{"formula": "a-Si-Ti-Sc-O-N (cation ratio Si:Ti:Sc = 66:26:8, N/(N+O) = 0.4)", "xc": "an ML model of a learned potential", "ρ [g/cc]": 3.1}